Within ML-r2SCAN, Ni2PtSi (Pmma) is found to have a formation energy per atom of -0.45 eV atom⁻¹.

Within ML-r2SCAN, Pd5SnSb (#148) is found to have a formation energy per atom of -0.45 eV atom⁻¹.

Cu2Fe2GaSi4N9 (#8) was studied in ML-r2SCAN, where its formation energy per atom equals -0.67 eV atom⁻¹.

CuPd5Sc2 (#55) was studied in ML-r2SCAN, where its formation energy per atom equals -0.83 eV atom⁻¹.